K1 P2 S6 Sb1 (space group #4)
functional: ML-DFT-r2SCAN
effective mass of the electron polaron: 3.84 mₑ

Cu1 Ge1 S7 Y3 (space group #53)
functional: ML-DFT-r2SCAN
effective mass of the electron polaron: 1.11 mₑ

strontium zinc cadmium antimonide (SrZnCd₄Sb₈) (space group #36)
functional: ML-r2SCAN+rVV10 and r2SCAN
effective mass of the electron polaron: 0.208 mₑ

Cs₂Pb₂ intermetallic (space group #71)
functional: ML-r2SCAN+rVV10 and r2SCAN
effective mass of the electron polaron: 0.53 mₑ

samarium platinum oxide (Sm₂Pt₂O₇) (space group #227)
functional: ML-DFT-r2SCAN
effective mass of the electron polaron: 1.39 mₑ

SrS2 (space group C2/c)
functional: ML-r2SCAN+rVV10 and r2SCAN
effective mass of the electron polaron: 0.77 mₑ

Ag2 Ge1 Mg1 S4 (space group #31)
functional: ML-DFT-r2SCAN
effective mass of the electron polaron: 0.238 mₑ

Al2SnS (space group I-42d)
functional: ML-DFT-r2SCAN
effective mass of the electron polaron: 0.376 mₑ

indium oxychloride (InOCl) (space group #186)
functional: ML-r2SCAN+rVV10 and r2SCAN
effective mass of the electron polaron: 0.388 mₑ

Al1 H3 O13 Sb1 V3 (space group #1)
functional: ML-DFT-r2SCAN
effective mass of the electron polaron: 14.0 mₑ

Ge3 Na2 O13 Zr3 (space group #8)
functional: ML-DFT-r2SCAN
effective mass of the electron polaron: 1.17 mₑ

N2 O3 Ru1 Sn2 (space group #147)
functional: ML-DFT-r2SCAN
effective mass of the electron polaron: 0.71 mₑ

Ba4As2O (space group P21/m)
functional: ML-DFT-r2SCAN
effective mass of the electron polaron: 0.337 mₑ

copper gallium tin telluride (CuGaSnTe₄) (space group #82)
functional: ML-r2SCAN+rVV10 and r2SCAN
effective mass of the electron polaron: 0.302 mₑ

CsCaH3 (space group Pm-3m)
functional: ML-DFT-r2SCAN
effective mass of the electron polaron: 0.66 mₑ

Cs2Cr4PtSe4I8Br2 (space group P-1)
functional: ML-r2SCAN+rVV10 and r2SCAN
effective mass of the electron polaron: 1.83 mₑ

CuTlW2O8 (space group C2/c)
functional: ML-DFT-r2SCAN
effective mass of the electron polaron: 2.03 mₑ

sodium hexafluoroiridate(IV) (Na₂IrF₆) (space group #136)
functional: ML-DFT-r2SCAN
effective mass of the electron polaron: 12.5 mₑ

Mg10 Na5 S20 Tb2 Y3 (space group #2)
functional: ML-DFT-r2SCAN
effective mass of the electron polaron: 1.29 mₑ

Ge3 O12 Pb4 Zr1 (space group #107)
functional: ML-DFT-r2SCAN
effective mass of the electron polaron: 0.64 mₑ

Ba1 Ge1 O6 W1 (space group #149)
functional: ML-DFT-r2SCAN
effective mass of the electron polaron: 1.92 mₑ

BiAuP2S6 (space group R3)
functional: ML-DFT-r2SCAN
effective mass of the electron polaron: 1.14 mₑ

Mg1 N2 S1 (space group #122)
functional: ML-DFT-r2SCAN
effective mass of the electron polaron: 1.13 mₑ

scandium cobalt nitride (ScCo₃N₄) (space group #8)
functional: ML-DFT-r2SCAN
effective mass of the electron polaron: 1.05 mₑ

As2 Mg3 O3 S3 (space group #2)
functional: ML-DFT-r2SCAN
effective mass of the electron polaron: 1.52 mₑ

indium tin oxide (In₂Sn₂O₇) (space group #227)
functional: ML-DFT-r2SCAN
effective mass of the electron polaron: 0.250 mₑ

B2 Ga1 La1 O6 (space group #148)
functional: ML-DFT-r2SCAN
effective mass of the electron polaron: 6.4 mₑ

rubidium mercury sulfide (Rb₂Hg₃S₄) (space group #72)
functional: ML-r2SCAN+rVV10 and r2SCAN
effective mass of the electron polaron: 0.47 mₑ

La1 P1 Sr1 Te1 (space group #160)
functional: ML-r2SCAN+rVV10 and r2SCAN
effective mass of the electron polaron: 0.46 mₑ

TeGeS3 (space group C2/m)
functional: ML-r2SCAN+rVV10 and r2SCAN
effective mass of the electron polaron: 0.42 mₑ

Cd2O3 (space group P21/c)
functional: ML-DFT-r2SCAN
effective mass of the electron polaron: 0.81 mₑ

Al1 Cl1 Na4 O12 Pb1 Si4 (space group #82)
functional: ML-DFT-r2SCAN
effective mass of the electron polaron: 4.4 mₑ